Rough figures, taken from calculations and perturbed at random

Within approximate HSE06, nitrogen on the oxygen site beside a F_O substitution in α-Al2O3 in R-3c (remark: F_O–N_O(+4) may not be converged; the host may rearrange around F_O–N_O(+4)) is found to have a CBM-referenced depth of ε(+4/+3) of 7.77 eV.

Within approximate HSE06, a missing Hf atom in polar orthorhombic HfO2 (remark: v_Hf(0) can rearrange into a lower defect; the host may rearrange around v_Hf(0); the host may rearrange around v_Hf(-1); v_Hf can rearrange into a lower defect) is found to have a depth of the 0/-1 level below the CBM of 4.37 eV.

Within approximate HSE06, the nearest-neighbour pair of one Sc atom in place of a host Ga atom and substitutional Li on the Ga site in wurtzite GaN in P63mc is found to have a ε(-1/-2) measured down from the conduction band edge of 2.22 eV.

Hf at a site normally held by In directly beside the Ga vacancy in InGaZnO4 in P2/m (an ordered alloy) was studied in approximate HSE06 (remark: the host may rearrange around Hf_In–v_Ga(+1); Hf_In–v_Ga can rearrange into a lower defect), where its transition level below conduction band (+1/-1) equals 1.73 eV.

Within approximate HSE06, N at an O site paired with a missing O atom in ZrSiO4 in I41/amd (remark: N_O–v_O(+1) has rearranged away from the named sites) is found to have a depth of the +2/+1 level below the CBM of 4.66 eV.